## Zr33.8Zn6.9O29.1N30.3 glass
ML-r2SCAN+rVV10 results
remark: a learned potential made the glass
density (d): 5.59 g/cc

## P-Zr-Ta glass (35 at.% Zr and 7 at.% Ta, balance P)
ML-r2SCAN+rVV10 results
remark: a learned potential made the glass
density (d): 5.80 g/cc

## Sb-Ti glass (34 at.% Ti, balance Sb)
ML-r2SCAN+rVV10 results
remark: a learned potential made the glass
density (d): 6.03 g/cc

## Hf21.2Al10.2Ca7.9O51N9.7 glass
ML-r2SCAN+rVV10 results
remark: a learned potential made the glass
density (d): 6.89 g/cc

## Pb35.3Hf7.8Si2.7O49.9N4.3 glass
ML-r2SCAN+rVV10 results
remark: a learned potential made the glass
density (d): 8.08 g/cc

## amorphous Ge49In27Ga13Bi11 oxide
ML-r2SCAN+rVV10 results
remark: a learned potential made the glass
density (d): 5.59 g/cc

## Sn-Ba-O glass (cation ratio Sn:Ba = 77:23)
ML-r2SCAN+rVV10 results
remark: a learned potential made the glass
density (d): 6.12 g/cc

## niobium boron oxide glass (Nb0.54B0.46O2.04)
ML-r2SCAN+rVV10 results
remark: a learned potential made the glass
density (d): 3.41 g/cc

## Bi-Zr-O glass (cation ratio Bi:Zr = 76:24)
ML-r2SCAN+rVV10 results
remark: a learned potential made the glass
density (d): 7.71 g/cc

## amorphous Si53B33Ba14 oxynitride with 10% N
ML-r2SCAN+rVV10 results
remark: a learned potential made the glass
density (d): 2.82 g/cc

## Bi-Ba-O glass (cation ratio Bi:Ba = 95:5)
ML-r2SCAN+rVV10 results
remark: a learned potential made the glass
density (d): 8.12 g/cc

## a-Bi-Nb-Al-O (cation ratio Bi:Nb:Al = 58:30:12)
ML-r2SCAN+rVV10 results
remark: a learned potential made the glass
density (d): 6.89 g/cc